Crystal  Symmetry  System  Functional  Result
PbMo$_{10}$Sn  C2  -  ML-r2SCAN+rVV10  bulk modulus 208 GPa
Ta5Ga3C  P63/mcm  (10-10) surface  ML-r²SCAN  adsorption energy E$_{ads}$ of H at the r2SCAN level -0.93 eV
(001) C$_{20}$H$_{24}$Ni$_{2}$O$_{14}$Rb$_{2}$ surface  P1  from the bulk band edges  ML-HSE  valence band maximum below the vacuum level 5.70 eV
CaBaSiO$_{4}$  P3m1  -  ML-r2SCAN, quasi-harmonic to first order  mean linear thermal expansion coefficient at room temperature from r2SCAN 12.5 ×10⁻⁶ K⁻¹